Surrogate-model predictions for real and hypothetical materials:

According to ML-r²SCAN+rVV10 with HSE06 band edges, monolayer WSi2N4 on Ta2Se (remark: this method failed a lab check) has a Schottky barrier height for electrons of 0.84 eV.
At the ML-r²SCAN+rVV10 with HSE06 band edges level, the Ru(112̄0)–1L-WSSe (Se side down) interface (remark: this method failed a lab check) shows a Schottky barrier height for electrons of 1.04 eV.
According to ML-r²SCAN+rVV10 with HSE06 band edges, monolayer ZrS3 on Pd(111) (remark: this method failed a lab check) has a Schottky barrier height for electrons of 0.43 eV.
According to ML-r²SCAN+rVV10 with HSE06 band edges, monolayer MoSSe (S side down) on Rh(110) (remark: this method failed a lab check) has a Schottky barrier height for electrons of 0.71 eV.
According to ML-r²SCAN+rVV10 with HSE06 band edges, monolayer BiOI on WSi2(110) (remark: this method failed a lab check) has a Schottky barrier height for electrons of -0.58 eV.
According to ML-r²SCAN+rVV10 with HSE06 band edges, the Ag(111)–1L-GaTe interface (remark: this method failed a lab check) has a Schottky barrier height for electrons of 0.42 eV.
According to ML-r²SCAN+rVV10 with HSE06 band edges, the Pb(110)–1L-ZrNCl interface (remark: this method failed a lab check) has a Schottky barrier height for electrons of 0.13 eV.
At the ML-r²SCAN+rVV10 with HSE06 band edges level, the NbS₂–1L-α-In₂Se₃ (tetrahedral In down) interface (remark: this method failed a lab check) shows a Schottky barrier height for electrons of 1.38 eV.
At the ML-r²SCAN+rVV10 with HSE06 band edges level, monolayer MoSe2 on Mg(10-10) (remark: this method failed a lab check) shows a Schottky barrier height for electrons of 0.50 eV.
According to ML-r²SCAN+rVV10 with HSE06 band edges, monolayer arsenene on Sn(101) (remark: this method failed a lab check) has a Schottky barrier height for electrons of 0.70 eV.
At the ML-r²SCAN+rVV10 with HSE06 band edges level, the AuIn₂(111)–1L-GeSe interface (remark: this method failed a lab check) shows a Schottky barrier height for electrons of 0.81 eV.
At the ML-r²SCAN+rVV10 with HSE06 band edges level, monolayer α-In2Se3 (octahedral In down) on HfN(100) (remark: this method failed a lab check) shows a Schottky barrier height for electrons of -0.43 eV.
According to ML-r²SCAN+rVV10 with HSE06 band edges, the ZrSiSe–1L-MoSSe (S side down) interface (remark: this method failed a lab check) has a Schottky barrier height for electrons of 0.64 eV.
At the ML-r²SCAN+rVV10 with HSE06 band edges level, the NbS₂–1L-MoSi₂N₄ interface (remark: this method failed a lab check) shows a Schottky barrier height for electrons of 2.00 eV.
According to ML-r²SCAN+rVV10 with HSE06 band edges, the TiN(100)–1L-MoSi₂N₄ interface (remark: this method failed a lab check) has a Schottky barrier height for electrons of -0.09 eV.
According to ML-r²SCAN+rVV10 with HSE06 band edges, the CuZn(110)–1L-SnO interface (remark: this method failed a lab check) has a Schottky barrier height for electrons of 1.44 eV.
At the ML-r²SCAN+rVV10 with HSE06 band edges level, the TiN(100)–1L-GaSe interface (remark: this method failed a lab check) shows a Schottky barrier height for electrons of 0.26 eV.
At the ML-r²SCAN+rVV10 with HSE06 band edges level, monolayer ZrS2 on ZrC(100) (remark: this method failed a lab check) shows a Schottky barrier height for electrons of 0.27 eV.
According to ML-r²SCAN+rVV10 with HSE06 band edges, the Pd(100)–1L-SnO interface (remark: this method failed a lab check) has a Schottky barrier height for electrons of 2.08 eV.
At the ML-r²SCAN+rVV10 with HSE06 band edges level, the Td-MoTe₂–1L-MoSi₂N₄ interface (remark: this method failed a lab check) shows a Schottky barrier height for electrons of 1.03 eV.
According to ML-r²SCAN+rVV10 with HSE06 band edges, monolayer MoS2 on TiC(100) (remark: this method failed a lab check) has a Schottky barrier height for electrons of 0.49 eV.
At the ML-r²SCAN+rVV10 with HSE06 band edges level, the graphite–1L-phosphorene interface (remark: this method failed a lab check) shows a Schottky barrier height for electrons of 0.74 eV.
According to ML-r²SCAN+rVV10 with HSE06 band edges, the RuAl(110)–1L-BiOBr interface (remark: this method failed a lab check) has a Schottky barrier height for electrons of -0.44 eV.
According to ML-r²SCAN+rVV10 with HSE06 band edges, the AuIn₂(111)–1L-HfS₂ interface (remark: this method failed a lab check) has a Schottky barrier height for electrons of 0.28 eV.